Pm-3m MgAg (110) contact on Pnma Sr3GeO (100)
functional: ML-r2SCAN+rVV10 with HSE06 band edges
remark: this method failed a lab check
n-SBH: 0.77 eV

Mg2SnGeP4 (space group I-4, no. 82)
functional: ML-r2SCAN meta-GGA
electronic part of the relative permittivity (ε_el): 8.2

ThMn2B2 (space group Fddd), (111) surface
functional: ML-r2SCAN meta-GGA
work function: 3.02 eV

Ir (111) coating on BaO-terminated BaSnO3 (001)
functional: ML-r2SCAN+rVV10
remark: this method failed a lab check
work of separation (WoS): 0.77 J/m²

AgTeO2(NO3) (space group Pbcn, no. 60)
functional: ML-r2SCAN meta-GGA
static dielectric constant: 13.9

a-Ga2O3–Nb2O5 (65 mol% Ga2O3, 35 mol% Nb2O5)
functional: ML-r2SCAN+rVV10
remark: a learned potential made the glass
material density: 4.79 g/cc

CdSe (0001) covered by RhPb2
functional: ML-r2SCAN meta-GGA
interfacial energy σ: 0.25 J/m²

Ca6SiAg4SnAs10 (space group P-1, no. 2)
functional: ML-r2SCAN meta-GGA
electronic part of the relative permittivity (ε_el): 13.4